Read every value below as a machine-learned estimate of what the stated method would give, not as a calculation or measurement. Some random noise has been added.

Here the binding energy E_b (positive = bound) for neutral pair from neutral constituents for the F–F complex (Fᵢ–Fᵢ) in 2H-tungsten disulfide (P6₃/mmc) is given by surrogate HSE06 as 1.0 eV.
Q: What is the surrogate HSE06 binding energy (positive if they attract) (between neutral defects) for a V_In-Co_i pair in IGZO (InGaZnO4) (P2/m, modeled as an ordered alloy)? A: about 7.47 eV.
Question: For sodium substituting for gallium complexed with the lithium interstitial in gallium phosphide, what is the binding energy (positive if they attract) (between neutral defects) in surrogate HSE06? Answer: 2.6 eV.
Within the surrogate HSE06 approximation, the association energy for neutral pair from neutral constituents (> 0 is attractive) for a chlorine atom occupying an oxygen lattice site complexed with a calcium atom occupying a beryllium lattice site in wurtzite BeO takes the value 0.6 eV.
Within the surrogate HSE06 approximation, the pairing energy (neutral pair from neutral constituents, > 0 is attractive) for a H dopant on a F site next to Co in an interstitial position (H(F)–Coᵢ) in fluorite calcium difluoride takes the value about 4.4 eV.
In surrogate HSE06, the binding energy (positive if they attract) (between neutral defects) associated with a defect pair of gallium-site vanadium and gallium-site calcium in CuAu-I ordered In₀.₅Ga₀.₅As (P4̄m2, atomically ordered alloy) is 1.2 eV.
For reference, the surrogate HSE06 binding energy Eb (neutral defects, positive means attraction) for the La(Al)–Zr(i) pair in θ-alumina is -0.19 eV.
Result for C on N's site next to interstitial Mo in Si2N2O (Cmc21), surrogate HSE06 level, binding energy (positive if they attract) (between neutral defects): 5.5 eV.
System: a Ni–C defect pair (Ni_i–C_O) in hafnium oxide (HfO2) (#29); functional: surrogate HSE06; binding energy (positive if they attract) (between neutral defects): about 4.5 eV.
As for the Hf–Zr complex (Hf_{Al}–Zr_{i}) in theta-Al2O3, the binding energy E_b for neutral defects (energy released on pairing) with surrogate HSE06 comes out at -0.4 eV.
The surrogate HSE06 value of the binding energy Eb for neutral defects (isolated defects minus complex) for the Ru_i–Pt_i center in ZnTe (zinc telluride) is 1.07 eV.
For the binding energy (energy released when two neutral defects form a neutral pair) for 1L MoSe$_{2}$ with Br substituting for Se sitting right next to the Mo monovacancy, the surrogate HSE06 value is about 2.5 eV.
For a defect pair of Zr in an interstitial position and a substitutional Cu impurity at the In site in CuAu-type InGaAs$_2$ (an ordered alloy), the binding energy (positive if they attract) (between neutral defects) expected from surrogate HSE06 is about 1.9 eV.
Result for a Be–S defect pair (Be_La–S_i) in A-lanthana, surrogate HSE06 level, E_b (positive if bound) for neutral defects: about 2.4 eV.
